Estimates, from a fitted model

# ML-estimated fundamental gap [eV]
BaYbGe4N7: 2.92
Cs4CaN2: 1.09
Bi16Se21S3: 0.38
Cd7Ga2Hg3Te4S9: 1.52
SiSePd: 0.83
Cs0.6K0.4Tl0.9Cl3: 2.64
Ti0.6Li2S3P0.4: 1.87
In6Ga4FeSe16: 1.75